Estimated by a model fitted to DFT

1. P63/mcm Hf5Al3N(10-10) on Fm-3m Co2MnSi(110): ML-estimated r2SCAN+rVV10 work of separation 3.87 J/m²